a-Ge-S-Sb-Si (29 at.% S, 13 at.% Sb and 6 at.% Si, balance Ge) by ML-r2SCAN+rVV10 (remark: a learned potential made the glass) => Young's modulus (Y) 49.4 GPa
a-Fe-H-B-Si (31 at.% H, 19 at.% B and 11 at.% Si, balance Fe, mass density 2.367 g cm⁻³) by ML-r2SCAN+rVV10 (remark: a learned potential made the glass) => Young's modulus (Y) 207 GPa
a-Se-Ge-S (28 at.% Ge and 15 at.% S, balance Se) by ML-r2SCAN+rVV10 (remark: a learned potential made the glass) => Young's modulus (Y) 13.5 GPa
Fe-Co-B-Si amorphous alloy (10 at.% Co, 7 at.% B and 5 at.% Si, balance Fe) by ML-DFT (r2SCAN) (remark: a learned potential made the glass; the modulus is about 15% above a fully relaxed glass's) => Young's modulus (Y) 154 GPa
a-Te-Sb-Sn (30 at.% Sb and 22 at.% Sn, balance Te) by ML-r2SCAN+rVV10 (remark: a learned potential made the glass) => Young's modulus (Y) 24.4 GPa
amorphous Ga33Si16Se33S18 by ML-r2SCAN+rVV10 (remark: a learned potential made the glass) => Young's modulus (Y) 43.3 GPa
amorphous Co60B25C10Mo5 by ML-DFT (r2SCAN) (remark: a learned potential made the glass; the modulus is about 15% above a fully relaxed glass's) => Young's modulus (Y) 206 GPa
amorphous bismuth zirconium titanium oxide (Bi₀.₅₅Zr₀.₃₉Ti₀.₀₆O₁.₇₂₅) by ML-r2SCAN+rVV10 (remark: a learned potential made the glass) => Young's modulus (Y) 71 GPa